| Crystal | Symmetry | Case | Functional | Remark | Result |
|---|---|---|---|---|---|
| Cd3In2S6 | R3 | In on Cd's site | ML-r²SCAN+rVV10 with HSE06 band edges | further charges may be stable | (+/0) CTL above the VBM 2.16 eV |
| C18H8S6 | No. 14 | - | ML-hybrid DFT (HSE06) | - | estimated electronic band gap 2.44 eV |